Estimates for ideal, clean interfaces

surrogate r2SCAN+rVV10 run on YMg(100) (Pm-3m) on top of NbIr3(110) (Pm-3m) finished: work of separation = 4.94 J/m²
surrogate r2SCAN+rVV10 run on RuSi(110) (P213) on top of LiZnP(110) (F-43m) finished: work of separation = 1.58 J/m²
surrogate r2SCAN+rVV10 run on P-43m Cu3TaSe4(100) on Pm-3m LaAlO3(100) finished: work of separation = 1.13 J/m²
surrogate r2SCAN+rVV10 run on Rh(111) on Ta3N5(011) (pseudobrookite structure) (remark: this method failed its lab check) finished: work of separation = 2.1 J/m²
surrogate r2SCAN+rVV10 run on ThNi2(0001) (P6/mmm) on top of LaRu2(111) (Fd-3m) finished: work of separation = 3.26 J/m²
surrogate r2SCAN+rVV10 run on Fm-3m ZrN(100) on P6/mmm FeSn(10-10) finished: work of separation = 1.7 J/m²
surrogate r2SCAN+rVV10 run on LaGa2(10-12) (P6/mmm) on top of LaCd(100) (Pm-3m) finished: work of separation = 2.17 J/m²
surrogate r2SCAN+rVV10 run on MnSb(10-10) (P63/mmc) on top of PdS2(001) (Pbca) (remark: this method failed a lab check: work of separation) finished: work of separation = 0.37 J/m²
surrogate r2SCAN+rVV10 run on Nb3B2(111) (P4/mbm) on top of MgSiAs2(110) (I-42d) (remark: this method failed a lab check: work of separation) finished: work of separation = 2.93 J/m²
surrogate r2SCAN+rVV10 run on MgSe(100) (Fm-3m) on top of KH(110) (Fm-3m) finished: work of separation = 0.59 J/m²
surrogate r2SCAN+rVV10 run on Ba2ZnAs2(010) (Ibam) on top of BaZrN2(001) (P4/nmm) finished: work of separation = 0.51 J/m²
surrogate r2SCAN+rVV10 run on Mo3B2(100) (P4/mbm) on top of Ni3P(110) (I-4) finished: work of separation = 4.25 J/m²
surrogate r2SCAN+rVV10 run on NaBr(100) (Fm-3m) on top of SrHfO3(010) (Pnma) finished: work of separation = 1.06 J/m²
surrogate r2SCAN+rVV10 run on CoSn2(110) (I4/mcm) on top of ZrO2(110) (Fm-3m) (remark: this method failed a lab check: work of separation) finished: work of separation = 0.83 J/m²
surrogate r2SCAN+rVV10 run on Cu3Au(110) (Pm-3m) on top of MgBr2(0001) (P-3m1) (remark: this method failed a lab check: work of separation) finished: work of separation = 0.34 J/m²
surrogate r2SCAN+rVV10 run on MoSi2(001) (I4/mmm) on top of Rb2S5(001) (P212121) (remark: this method failed a lab check: work of separation) finished: work of separation = 1.1 J/m²